Estimated by a model fitted to DFT

formula	case	functional	remark	result
4H-SiC	Mn–C defect pair (Mnᵢ–Cᵢ)	ML-predicted hybrid DFT (HSE06)	shallow levels aren't counted	transition level below conduction band (+3/+2) 3.01 eV
monoclinic HfO₂	Fe–Sn defect pair (Feᵢ–Sn_Hf)	ML-hybrid DFT (HSE06)	shallow levels aren't counted	transition level above valence band (-2/-3) 5.65 eV